the Ga0.4375Al0.5625As–Ga0.5Al0.5As heterointerface on GaAs(001) was studied in ML-HSE06 + SOC, where its estimated first layer's gap equals 2.0 eV.
the GaAs–In0.375Al0.625As0.5P0.5 heterointerface on GaAs(001) was studied in ML-HSE06 + SOC, where its estimated first layer's gap equals 1.3 eV.
the In0.6875Al0.3125As0.625P0.375–In0.3125Al0.25Ga0.4375As0.8125Sb0.1875 heterointerface on InP(001) was studied in ML-HSE06 + SOC, where its estimated first layer's gap equals 1.4 eV.
Within ML-HSE06 + SOC, the In0.375Ga0.625P0.375Sb0.625–AlSb0.1875As0.8125 heterointerface on InP(110) is found to have an estimated first layer's gap of 0.7 eV.